| Formula | Method | Remark | Modulus of elasticity in tension [GPa] |
|---|---|---|---|
| amorphous silicon hafnium zirconium lanthanum oxide (Si0.31Hf0.25Zr0.24La0.2O1.9) | ML-r2SCAN+rVV10 | a learned potential made the glass | 99 |